Surrogate-model predictions

P63/mmc cobalt (0001)/Im-3m Ir3Ge7 (100) stack / ML-predicted r²SCAN+rVV10 / ideal work of separation (W_sep): 3.11 J/m2
R-3m antimony telluride (0001)/Fm-3m argon (111) stack / ML-predicted r²SCAN+rVV10 / ideal work of separation (W_sep): 0.14 J/m2